Predictions of a model fitted to DFT for materials that may not exist:

Formula & Space group & Case & Theory & Remark & Result \\
\hline
Ti2V2InBiP6O22 & P-1 & - & ML-r2SCAN+U & - & hole eff. mass 27.0 m₀ \\
ScHf2N & R3m & pair of Hf_Sc and Sc_Hf antisite defects, charge: 0 & ML-r2SCAN & - & formation energy of a close antisite pair 0.19 eV \\
hexagonal Si3N4(11-20) grown on B3 AlSb(110) & - & - & ML-r2SCAN+rVV10 & this method failed a lab check & work of separation 1.80 J/m2 \\
Be2Zn3I4Cl6 & P4/nmm & - & ML-r2SCAN & - & G-modulus 5.0 GPa \\
P63/mmc WS2(0001) on P21/c HfO2(111) & - & - & ML-r2SCAN+rVV10 & this method failed a lab check & work of separation 0.39 J/m2 \\
Gd2Cr3O12 & C2/c & neutral vacant gadolinium site (Va_{Gd}), Gd-rich limit & ML-r2SCAN & - & E_form 14.60 eV \\
Co3Lu/a-Al2O3 stack & - & - & ML-r2SCAN & a learned potential made the glass & W_sep (unrelaxed) 2.74 J/m2 \\
amorphous Si64Sr20Y16 oxynitride with 37% N & - & - & ML-r2SCAN & a learned potential made the glass & form. energy -2.43 eV per atom \\